ML estimates for possibly hypothetical materials.

Calculations on a-Se-Sb-Sn-Ge (28 at.% Sb, 10 at.% Sn and 9 at.% Ge, balance Se) with ML-r2SCAN (remark: a learned potential made the glass) yield a static dielectric constant of 30. With ML-r2SCAN, we obtain for amorphous tantalum hafnium zirconium oxide (Hf/(Ta+Hf+Zr) = 0.39, Zr/(Ta+Hf+Zr) = 0.05) (remark: a learned potential made the glass) a static dielectric constant of 19. Calculations on amorphous Co79Ta11B10 oxide with ML-r2SCAN (remark: a learned potential made the glass) yield a static dielectric constant of 13. Calculations on amorphous silicon phosphorus boron oxide (P/(Si+P+B) = 0.27, B/(Si+P+B) = 0.18) with ML-r2SCAN (remark: a learned potential made the glass) yield a static dielectric constant of 4.0. Calculations on a-ITZO (Zn:Sn:In = 74:20:6) with ML-r2SCAN (remark: a learned potential made the glass) yield a static dielectric constant of 14. With ML-r2SCAN, we obtain for a-GeAlCaON (23.2 at.% Ge, 11.4 at.% Al, 6.1 at.% Ca, 39.2 at.% O and 20.2 at.% N) (remark: a learned potential made the glass) a static dielectric constant of 10. Calculations on amorphous titanium indium oxide (Ti0.79In0.21O1.895) with ML-r2SCAN (remark: a learned potential made the glass) yield a static dielectric constant of 28. Calculations on amorphous boron silicon phosphorus oxide (Si/(B+Si+P) = 0.34, P/(B+Si+P) = 0.12) with ML-r2SCAN (remark: a learned potential made the glass) yield a static dielectric constant of 3.7. Calculations on a-Al-Bi-O (cation ratio Al:Bi = 56:44) with ML-r2SCAN (remark: a learned potential made the glass) yield a static dielectric constant of 16. Calculations on a-Y-In-O (cation ratio Y:In = 60:40) with ML-r2SCAN (remark: a learned potential made the glass) yield a static dielectric constant of 18. With ML-r2SCAN, we obtain for amorphous titanium zinc tantalum oxide (Zn/(Ti+Zn+Ta) = 0.31, Ta/(Ti+Zn+Ta) = 0.28) (remark: a learned potential made the glass) a static dielectric constant of 22. Calculations on amorphous W76Sc13Mg11 oxide with ML-r2SCAN (remark: a learned potential made the glass) yield a static dielectric constant of 10. Calculations on a-Se-Ge-Te (20 at.% Ge and 16 at.% Te, balance Se) with ML-r2SCAN (remark: a learned potential made the glass) yield a static dielectric constant of 10. With ML-r2SCAN, we obtain for amorphous indium zinc gallium tungsten oxide (Zn/(In+Zn+Ga+W) = 0.29, Ga/(In+Zn+Ga+W) = 0.28, W/(In+Zn+Ga+W) = 0.05) (remark: a learned potential made the glass) a static dielectric constant of 15. Calculations on a-B-H-Co (25 at.% H and 23 at.% Co, balance B, mass density 1.436 g cm⁻³) with ML-r2SCAN (remark: a learned potential made the glass) yield a static dielectric constant of 10. Calculations on amorphous lanthanum tin oxide (Sn/(La+Sn) = 0.46) with ML-r2SCAN (remark: a learned potential made the glass) yield a static dielectric constant of 20. With ML-r2SCAN, we obtain for a-Sb-S-Te-Si (19 at.% S, 17 at.% Te and 8 at.% Si, balance Sb) (remark: a learned potential made the glass) a static dielectric constant of 32. With ML-r2SCAN, we obtain for a-Se-Te-Pb-Ga (33 at.% Te, 22 at.% Pb and 7 at.% Ga, balance Se) (remark: a learned potential made the glass) a static dielectric constant of 30. With ML-r2SCAN, we obtain for amorphous bismuth niobium barium oxide (Nb/(Bi+Nb+Ba) = 0.43, Ba/(Bi+Nb+Ba) = 0.06) (remark: a learned potential made the glass) a static dielectric constant of 27. Calculations on amorphous Ti80As20 oxide with ML-r2SCAN (remark: a learned potential made the glass) yield a static dielectric constant of 24. Calculations on amorphous La72Al15Si13 oxide with ML-r2SCAN (remark: a learned potential made the glass) yield a static dielectric constant of 21. With ML-r2SCAN, we obtain for amorphous Ge15Pb85 (remark: a learned potential made the glass) a static dielectric constant of 28. With ML-r2SCAN, we obtain for amorphous In46Ti34Ga13Ge7 oxide (remark: a learned potential made the glass) a static dielectric constant of 18. Calculations on a-Se-Te-Ge (33 at.% Te and 16 at.% Ge, balance Se) with ML-r2SCAN (remark: a learned potential made the glass) yield a static dielectric constant of 15.